Machine-learning estimates for possibly hypothetical materials (not calculations)

Compound & Space group & Case & Method & Remark & Result \\
\hline
orthorhombic BaNb2O6 & Pbam, #55 & Ti-on-Nb substitution & ML-r²SCAN with HSE06 band edges & further charges may be stable & acceptor level (0/1-) above Ev 0.91 eV \\
ErMn13Zn2Ir & Pnnm & - & ML-r2SCAN meta-GGA & 4f levels left out & estimated energy band gap 0.00 eV \\
orthorhombic Pd2AuCd & Cmmm, #65 & (110) surface plane & ML-r2SCAN meta-GGA & - & surface energy γ 1.28 J/m^2 \\
Pa2N3At & C2/m & - & ML-r2SCAN meta-GGA & - & conduction-band effective mass 6.4 m0 \\